Machine-learning estimates for possibly hypothetical materials (not simulated directly).

With ML-r²SCAN, we obtain for magnesium tungstate (MgWO4) (P-43m, cubic) a mean lattice thermal conductivity with one isotope of each element at 300 K by the Boltzmann equation in r2SCAN of 2.52 W/(m K).

With ML-r2SCAN+U, we obtain for Cu4V3O8 (R3) (at 300 K) an isotopically pure lattice thermal conductivity of 2.50 W/(m K).

Calculations on melt-quenched amorphous La0.72Ni0.28 (2.402 g/cc) with ML-r2SCAN+rVV10 (remark: a learned potential made the glass) yield a formation energy of -0.03 eV/atom.

With an ML model of the study of adsorption in HSE06 (starting from r2SCAN+rVV10's structures), we obtain for ThIn(010) (Pbcm, orthorhombic) an adsorption energy of S by HSE06 of -2.89 eV.

With ML-r²SCAN, we obtain for Rb2YSiHgTe5 (C2) a static dielectric constant of 11.6.

With ML-r²SCAN, we obtain for a dilute Bi solute in hafnium (Hf) (Im-3m, cubic) a heat of solution from its element of -0.33 eV.

Calculations on LiSnBr3(100) (Cmc2_1, orthorhombic) (from the bulk band edges) with ML-r2SCAN+rVV10 yield an ionization energy of 6.49 eV.

Calculations on bilayer Nb2AgSe4 with ML-r2SCAN+rVV10 (remark: this method failed a lab check) yield a work of separation of 0.413 J/m².

With ML-r2SCAN+D3, we obtain for glassy Sb0.68P0.21Se0.11 (remark: a learned potential made the glass) an estimated gap without tail states of 1.00 eV.

Calculations on the junction between AlxGa1−xSb (x = 0.375) and InxGa1−xP (x = 0.4375), (001) orientation, at the in-plane lattice constant of InAs with ML-HSE06 with spin–orbit coupling (remark: this method failed a lab check) yield a hole barrier from the first layer into the second of 0.49 eV.

Calculations on La on Ta's site in LaTaO4 (I41/a) with ML-r2SCAN with HSE06 band edges (remark: further charges may be stable) yield a transition level above valence band (0/-1) of 1.37 eV.

With ML-r2SCAN+rVV10, we obtain for glassy aluminum phosphorus barium oxynitride (P/(Al+P+Ba) = 0.32, Ba/(Al+P+Ba) = 0.1, N/(N+O) = 0.32) (remark: a learned potential made the glass) a Young's modulus of 119 GPa.

Calculations on CaCdTi2O6 (Pm) with ML-r²SCAN yield an electronic permittivity of 5.81.

Calculations on CoSnF7 (Imma, orthorhombic) with ML-r2SCAN+U and HSE06 yield an electronic permittivity of 2.27.

With ML-r2SCAN+rVV10, we obtain for PbInSeF (R3m) (temperature: 300) a mean lattice thermal conductivity with one isotope of each element at 300 K by the Boltzmann equation in r2SCAN of 1.00 W/(m K).

Calculations on TiPdIn (P6_3/mmc, hexagonal) with ML-r²SCAN yield a plasma frequency of 3.09 eV.